ML estimates for real and hypothetical materials

With ML-r²SCAN+rVV10, we obtain for Cu(111) on Ti-ended Ti3AlC2(0001) (312 MAX structure) an interfacial distance of 2.28 Å. With ML-r²SCAN+rVV10 with HSE06 band edges, we obtain for P-3m1 Ag2BaS2(10-11) on R3m KBrO3(11-20) a barrier height for electrons going from KBrO3 to Ag2BaS2 of -0.25 eV.